Output of a DFT surrogate (not simulated directly).

We ran ML-r2SCAN+rVV10 on amorphous Al8Si92 (at.%, 2.519 g/cc) (remark: a learned potential made the glass) and found that its formation energy is 0.24 eV/atom.
When amorphous Y18Si53S29 (at.%) is calculated with ML-r2SCAN+rVV10 (remark: a learned potential made the glass), the formation energy is -0.69 eV/atom.
When amorphous Al65Si20Hf15 oxide is calculated with ML-r2SCAN+rVV10 (remark: a learned potential made the glass), the formation energy is -3.24 eV/atom.
When amorphous Sb80Al10Sn10 oxide is calculated with ML-r2SCAN+rVV10 (remark: a learned potential made the glass), the formation energy is -1.60 eV/atom.